Machine-learning estimates, not calculations

formula; functional; remark; work of separation (WoS) [J/m2]
CsCl-type TbMg(110)/CsCl-type TiTc(110) junction; ML-predicted r2SCAN+rVV10; -; 3
orthorhombic Pd3B(001)/cubic lanthanum aluminate (110) junction; ML-predicted r2SCAN+rVV10; this method failed a lab check: work of separation; 1.7
tetragonal PdHg(110)/cubic LaPd3(100) junction; ML-predicted r2SCAN+rVV10; -; 2.8
CuAu-type NbIr(110)/cubic nickel monoaluminide (110) junction; ML-predicted r2SCAN+rVV10; -; 4.4